We used a machine-learned model to estimate what the named method would give for every value below; these are not calculations or measurements. Some random noise has been added.

The surrogate HSE06 data give the defect binding energy (pair and separate parts all uncharged, positive means bound) for a single N atom replacing Se and an extra H atom on the monolayer in adjacent positions in the single-layer MoSe$_{2}$ lattice as 2.7 eV.
The table lists the surrogate HSE06 pair binding energy (neutral defects, positive means attraction) for a complex of N at the Ge position and interstitial Zn (N_Ge–Zn_i) in zinc-blende Si0.5Ge0.5 (No. 216, long-range-ordered alloy) as 2.98 eV.
According to surrogate r2SCAN, the separation energy per unit area (after relaxation, impurity kept on the side that minimizes the energy) for an interface holding an amount of Si equivalent to 1.00 ML between Ag(001) and CdF$_{2}$(111) (fluorite type) (remark: not checked against measurements) equals 0.5 J m⁻².
For reference, the surrogate HSE06 binding energy Eb for neutral defects (energy cost of separating the pair) for a nearest-neighbor S_Si–As_Si pair in silicon is 0.8 eV.
The surrogate r2SCAN prediction for the segregation energy (best interface site versus semiconductor bulk, negative values favour pile-up) of an interstitial vanadium atom at the Si(100) face beneath a layer of HfTiO$_{4}$ (remark: an idealized interface; a learned potential made the glass) is -0.6 eV.
